{"compound": "melt-quenched amorphous Ge0.37Sb0.11Se0.52", "method": "ML-r²SCAN+D3", "remark": "a learned potential made the glass", "estimated band gap excluding tail states [eV]": 1.43}